Estimates, from a fitted model

Table. ML-estimated band gap [eV].
InMg2RbS4 | 3.43
Nb0.8Bi0.2O0.89N | 1.77
BiOCl0.45Br0.55 (P4/nmm, no. 129) | 2.86
Fe0.03In0.97BO3 | 3.75
Rb3AgMo2O8 | 3.52
YHoTe2S | 1.17
Na0.015Li0.485SiCd1.75O4 | 4.04
Ta2SrK2S7 | 1.68